Machine-learning estimates, not calculations

## Fm-3m Pb(100) on P42/mnm ZnF2(100)
ML-estimated r2SCAN+rVV10 results
remark: this method failed a lab check: work of separation
work of separation: 0.43 J/m²

## orthorhombic Pd2B (110) on a FeB-type ZrGe (001) substrate
ML-estimated r2SCAN+rVV10 results
work of separation: 2.89 J/m²

## body-centered cubic Na (111) on a hexagonal NbSe2 (0001) substrate
ML-estimated r2SCAN+rVV10 results
work of separation: 1.55 J/m²

## cubic V3Sb (100) on a tetragonal Ti5Te4 (100) substrate
ML-estimated r2SCAN+rVV10 results
work of separation: 1.53 J/m²

## P63mc GaN(10-10) on I41/amd NbBO4(110)
ML-estimated r2SCAN+rVV10 results
work of separation: 0.93 J/m²

## tetragonal Sn (100) on a tetragonal AgInS2 (101) substrate
ML-estimated r2SCAN+rVV10 results
remark: this method failed a lab check: work of separation
work of separation: 0.72 J/m²

## Sn(100) on Ni2Si(101) (Co2Si structure)
ML-estimated r2SCAN+rVV10 results
remark: this method has passed no lab check, and failed one on pairs that react
work of separation: 2.04 J/m²

## tetragonal ZnGeAs2 (110) on a cubic ScAuSn (110) substrate
ML-estimated r2SCAN+rVV10 results
work of separation: 1.6 J/m²